Learned estimates of DFT results (not first-principles results):

We ran ML-r²SCAN+rVV10 on trigonal RbYSnBr6 (P312) and found that its DOS effective mass md* of the conduction band is 5 m_e.

We ran ML-r²SCAN+rVV10 on Ta4P17H40N4O10 (P4/nmm) and found that its DOS effective mass md* of the conduction band is 5 m_e.

We ran ML-r²SCAN+rVV10 on hexagonal K6Li3InSb4 (P63/mmc) and found that its DOS effective mass md* of the conduction band is 0.5 m_e.

When monoclinic K3Mn2VO6 (C2/m) is calculated with ML-r2SCAN meta-GGA, the DOS effective mass md* of the conduction band is 5 m_e.

When orthorhombic MnSn2TaO8 (Cmmm) is calculated with ML-r²SCAN+U, the DOS effective mass md* of the conduction band is 2.5 m_e.

We ran ML-r²SCAN+rVV10 on triclinic Na3Re2Pb7F25 (P1) and found that its DOS effective mass md* of the conduction band is 11 m_e.

We ran ML-r²SCAN+U on rhombohedral MnTm2SnO6 (R-3) and found that its DOS effective mass md* of the conduction band is 0.4 m_e.

When monoclinic Cd2MnSc3S8 (C2/m) is calculated with ML-r2SCAN meta-GGA, the DOS effective mass md* of the conduction band is 1.0 m_e.